However they are worded, all statements below give machine-learned estimates of the named method's results, not calculations or measurements. Some random noise has been added.

[ML-r2SCAN+rVV10] The relaxed separation energy per unit area for a film of Ti(0001) on niobium monoxide-type NbO(110) with B at a dose of 8.0e14 cm^-2 at the interface (remark: this method has passed no lab check, and failed one on pairs that react) is 3.88 J/m².
[ML-r2SCAN+rVV10] The relaxed interfacial work of separation for the Rh(111)/LiTaO3(10-10) (lithium niobate structure) interface after the addition of 7.1e14 N atoms per square centimetre (remark: this method failed a lab check: a work of adhesion's change between two substrates) is about 0.9 J/m².
Entry for an overlayer of Al3Sc(111) on molybdenum disilicide-type WSi2(001) with an amount of Cl equivalent to 1/3 ML at the buried interface (remark: not checked against measurements): ML-r2SCAN relaxed adhesion energy (work per area to split the interface, minimized over which surface keeps the impurity) = 0.32 J/m2.
In this work, the work of adhesion (energy per area to part the interface into relaxed surfaces, leaving the impurity where the energy is lower) for an overlayer of Nb(110) on matlockite-type LaOCl(001) with O at a coverage of 1/4 ML at the buried interface (remark: this method failed a lab check: a work of adhesion's change between two substrates) at the ML-r2SCAN+rVV10 level is about 0.93 J/m².
For Ag(001) on rutile-type MgF2(100) with Cl at an areal density of 6.0 nm^-2 trapped beneath the film (remark: not checked against measurements), the interfacial work of separation expected from ML-r2SCAN is about 0.1 J/m2.
The ML-r2SCAN number for the relaxed adhesion energy (work per area to split the interface, minimized over which surface keeps the impurity) of Pd2Si(11-21) (Fe2P structure) covered first with B at a dose of 1.9e14 cm^-2 and then with Ru(0001) (remark: not checked against measurements) is 3.6 J/m².
